Estimates, from a fitted model

# ML-estimated formation enthalpy [eV/atom]; ML-estimated Debye temperature [kelvin]; ML-estimated bulk modulus [GPa]
NBr | 0.23 117 7.5
Fe<sub>2</sub>Ca<sub>5</sub> (C2/c, No. 15) | 0.04 251 28.8
MnGe2 | -0.07 390 93
H4Au | 0.30 161 13.1
C2F8LiSb | -2.0 209 13.1
Sm<sub>2</sub>Ge<sub>2</sub>O<sub>7</sub> | -2.9 439 139
K5Te7 (P-1) | -0.8 151 15.7
AlS | -1.2 323 31.9